A fitted model's guesses for real and hypothetical materials (not first-principles results):

* O24Ti3V6W (P21/c, monoclinic), absolute temperature 300 K: ML-r²SCAN isotopically pure lattice thermal conductivity 1.50 W/(m K)
* LuSeBr bilayer: ML-r2SCAN+rVV10 (remark: this method failed a lab check) work of separation 0.224 J/m²
* Ir13Ge3 (Pm-3m): ML-r²SCAN mean linear thermal expansion at 300 K 8.1 ppm/K
* amorphous S92Y5Mg3 oxide: ML-r²SCAN (remark: a learned potential made the glass) formation energy -2.08 eV/atom
* BiCuOSe (bismuth copper oxyselenide) (P4/nmm, tetragonal): ML-r²SCAN static permittivity 111
* MgIn10O16 (R3m), neutral O vacancy, O-rich: ML-r²SCAN defect formation energy 3.66 eV
* K3S4Ta (Pnma, orthorhombic): ML-r2SCAN and r2SCAN+rVV10 electronic permittivity 3.59
* Li2MoO4 (lithium molybdate) (Pnma, orthorhombic), neutral V_O defect, O-rich conditions: ML-r²SCAN defect formation energy 5.02 eV
* NiTi(BO3)2 (P-4), (101) surface: ML-r2SCAN+U ionization energy 7.18 eV
* Bi0.63Ti0.34Ta0.03O1.7 glass: ML-r2SCAN with HSE06's shift (remark: a learned potential made the glass; this method failed a lab check) predicted Tauc gap 3.52 eV
* Ag2Se3Si (P21/c, monoclinic), N_Se defect, under the most favorable growth conditions for the defect: ML-r2SCAN with HSE06 band edges (remark: further charges may be stable) formation energy with Fermi level in mid gap 2.02 eV
* Al2O3/RhAl interface: ML-r²SCAN (remark: a learned potential made the glass) unrelaxed work of separation 1.65 J/m²